Task: estimate the ML-DFT (r2SCAN) result for Nb3Os on Ge(111).
Answer: interfacial energy 0.66 J/m²

Q: What does ML-DFT (r2SCAN) give for MgSc$_{12}$Cd$_{16}$Au$_3$ (#5)?
A: The ΔE$_f$ is -0.37 eV/atom.

Task: estimate the ML-r²SCAN+rVV10 with HSE06 band edges result for P-3m1 SiTe2(0001) on Fm-3m ScN(100) (remark: this method failed a lab check).
Answer: Schottky barrier height for electrons 0.65 eV

Q: What does ML-hybrid DFT (HSE06) give for Co$_2$Si$_3$Te$_3$ (#148)?
A: The estimated band-gap energy is 1.24 eV.

Task: estimate the ML-DFT (r2SCAN) result for Sc3PdSn3 (P2/m).
Answer: ΔE$_f$ -0.70 eV/atom

Task: estimate the ML-r²SCAN with HSE06's shift result for amorphous Se$_{0.55}$As$_{0.39}$Ga$_{0.06}$ (remark: a learned potential made the glass; this method failed a lab check).
Answer: estimated Tauc gap 1.47 eV

Task: estimate the ML-r²SCAN+rVV10 result for K$_2$SrS$_2$ (#72).
Answer: hole eff. mass 3.04 m0

Q: What does ML-hybrid DFT (HSE06) give for the (210) surface of Cd2V2O7 (P-42c) (from the bulk band edges)?
A: The ionization potential (IP) is 8.39 eV.

Task: estimate the ML-DFT (r2SCAN) result for Sc$_3$FeIn$_3$Ge$_2$ (#189).
Answer: resistivity ρ at 300 K 97 uOhm cm

Q: What does ML-hybrid DFT (HSE06) give for CoCuSeF$_2$ (#107)?
A: The estimated band-gap energy is 0.00 eV.

Q: What does ML-DFT (r2SCAN) give for AuSbS (#198) (remark: without LO-TO splitting)?
A: The highest phonon wavenumber at q = 0 (without LO–TO splitting) is 266 1/cm.

Task: estimate the ML-hybrid DFT (HSE06) result for LiAsSeS2 (C2/m).
Answer: estimated band-gap energy 1.33 eV